Machine-learning estimates, not calculations

CoSn2(100) (I4/mcm) on LaFeO3(110) (Pnma) / surrogate r2SCAN+rVV10 (remark: this method failed a lab check: work of separation) / work of separation: 0.97 J/m²
Cr3Si(100) (Pm-3n) on NdHg(111) (Pm-3m) / surrogate r2SCAN+rVV10 / work of separation: 2.89 J/m²
Ta2N(10-10) (P-31m) on BN(100) (F-43m) / surrogate r2SCAN+rVV10 (remark: this method failed a lab check: work of separation) / work of separation: 4.75 J/m²
Pa(101) (I4/mmm) on AgI(110) (F-43m) / surrogate r2SCAN+rVV10 (remark: this method failed a lab check: work of separation) / work of separation: 1.65 J/m²
B6As(10-11) (R-3m) on ZnS(110) (F-43m) / surrogate r2SCAN+rVV10 / work of separation: 2.04 J/m²
NdPt2(111) (Fd-3m) on HfC(100) (Fm-3m) / surrogate r2SCAN+rVV10 / work of separation: 2.52 J/m²
ScRh3(110) (Pm-3m) on Ag2O(110) (Pn-3m) / surrogate r2SCAN+rVV10 (remark: this method failed a lab check: work of separation) / work of separation: 3.96 J/m²
C(110) (Fd-3m) on V2MoO8(010) (Cmm2) / surrogate r2SCAN+rVV10 / work of separation: 1.84 J/m²
Nb6C5(021) (C2/m) on CoPt(001) (P4/mmm) / surrogate r2SCAN+rVV10 / work of separation: 3.69 J/m²
Ti2O3(0001) (R-3c) on Ta2N(0001) (P-31m) / surrogate r2SCAN+rVV10 / work of separation: 3.51 J/m²
SrHg(110) (Pm-3m) on MnIr(110) (P4/mmm) / surrogate r2SCAN+rVV10 / work of separation: 2.46 J/m²
K(110) on top of ZnWO4(010) (wolframite structure) / surrogate r2SCAN+rVV10 (remark: this method failed a lab check: a work of adhesion's change between two substrates) / work of separation: 0.78 J/m²
PdAs2(100) (Pa-3) on NdMg2(110) (Fd-3m) / surrogate r2SCAN+rVV10 / work of separation: 2.53 J/m²
YbHg(110) (Pm-3m) on La2Zr2O7(110) (Fd-3m) / surrogate r2SCAN+rVV10 (remark: this method failed a lab check: work of separation) / work of separation: 1.16 J/m²
Ce(001) on top of TiO2(101) (rutile structure) / surrogate r2SCAN+rVV10 (remark: this method failed a lab check: a work of adhesion's change between two substrates) / work of separation: 2.45 J/m²
PtCoO2(01-12) (R-3m) on LuNiSb(110) (F-43m) / surrogate r2SCAN+rVV10 (remark: this method failed a lab check: work of separation) / work of separation: 2.9 J/m²
P-62m Pd2Si(0001) on F-43m GaN(111)A / surrogate r2SCAN+rVV10 (remark: this method failed a lab check: work of separation) / work of separation: 3.38 J/m²
PdCu3(110) (Pm-3m) on Cs2TeBr6(100) (Fm-3m) / surrogate r2SCAN+rVV10 (remark: this method failed a lab check: work of separation) / work of separation: 0.41 J/m²
P42/nmc Nb4O5(101) on P4/mmm CuAu(110) / surrogate r2SCAN+rVV10 / work of separation: 2.22 J/m²
Mo2GaC(0001) (P6_3/mmc) on VRh3(111) (Pm-3m) / surrogate r2SCAN+rVV10 / work of separation: 5.46 J/m²
Bi2TeO6(010) (Cmce) on Xe(111) (Fm-3m) / surrogate r2SCAN+rVV10 / work of separation: 0.17 J/m²
NbSi2(10-10) (P6_222) on BaSnO3(110) (Pm-3m) / surrogate r2SCAN+rVV10 (remark: this method failed a lab check: work of separation) / work of separation: 2.56 J/m²
La(111) on top of B-terminated NbB2(0001) (aluminium diboride structure) / surrogate r2SCAN+rVV10 (remark: this method has passed no lab check, and failed one on pairs that react) / work of separation: 4.02 J/m²
MoB2(10-14) (R-3m) on Sb2Te(0001) (P-3m1) / surrogate r2SCAN+rVV10 / work of separation: 1.22 J/m²
Re(0001) on top of Hf-terminated HfB2(0001) (aluminium diboride structure) / surrogate r2SCAN+rVV10 (remark: this method has passed no lab check, and failed one on pairs that react) / work of separation: 5.25 J/m²
P213 ZrOS(110) on P-4m2 Si3Ge(112) [diamond structure (110)] / surrogate r2SCAN+rVV10 / work of separation: 1.59 J/m²
Pnnm Pd2B(010) on P63/mmc Ho(10-11) / surrogate r2SCAN+rVV10 / work of separation: 3.85 J/m²
RuAl(110) on CaSnO3(001) (orthorhombic perovskite structure) / surrogate r2SCAN+rVV10 (remark: this method failed a lab check: a work of adhesion's change between two substrates) / work of separation: 2.22 J/m²
ScNiSb(100) (F-43m) on Ba3P4(110) (Fdd2) / surrogate r2SCAN+rVV10 / work of separation: 1.34 J/m²
YRh2(111) (Fd-3m) on CoPt(100) (P4/mmm) / surrogate r2SCAN+rVV10 / work of separation: 3.92 J/m²
Fdd2 Y3Ge5(001) on P-3m1 MgAl2C2(0001) / surrogate r2SCAN+rVV10 (remark: this method failed a lab check: work of separation) / work of separation: 1.36 J/m²
Fd-3m LaRh2(100) on Cmcm HfGe2(001) / surrogate r2SCAN+rVV10 / work of separation: 3.14 J/m²